Source of all values: a machine-learned model estimating the named method's output, not calculations or measurements. Some random noise has been added.

Estimated binding energy (positive if they attract) (between neutral defects) for a pair made of an interstitial O atom and an interstitial Pd atom in carbon (Fd3̄m) (estimated HSE): 3.0 eV.
Based on estimated HSE, the complex binding energy (positive = bound) for neutral defects for the Mn_{Si}–Co_{Ge} complex in zinc blende SiGe (F-43m, ordered mixed crystal) is estimated at 1.34 eV.
As for an extra silver atom between lattice sites at the boundary between silicon(001) and a film of Ni2Ga3 (remark: an idealized interface), the dopant segregation energy (best interface site relative to the semiconductor interior, negative if the interface is preferred) with estimated r²SCAN comes out at about -2.47 eV.
In this work, the binding energy (neutral pair from neutral constituents, positive = bound) for the Au–F complex (Au_Ga–F_N) in alpha-gallium nitride at the estimated HSE level is about 4.1 eV.
Property: relaxed film-substrate work of separation; system: the palladium(001)-on-BaO-terminated barium titanate (001) (cubic perovskite structure) interface carrying titanium at 1/3 monolayer coverage (remark: this method failed a lab check: a work of adhesion's change between two substrates); estimated r2SCAN+rVV10 value: 1.4 J m⁻².
Applied to C on S's site next to interstitial Cu in 2H-MoS2 (P63/mmc), estimated HSE gives the binding energy Eb (neutral defects, > 0 is attractive) as about 1.68 eV.
We report the estimated r²SCAN best-site segregation energy (interface minus semiconductor interior) for the Al_i defect at the germanium(001) face beneath a layer of lanthanum (remark: an idealized interface) as -3.7 eV.
If estimated HSE is used for Cr on Si's site next to Hf on Si's site in diamond cubic Si (Fd-3m), the resulting pairing energy (energy released on pairing) for neutral defects is 1.97 eV.
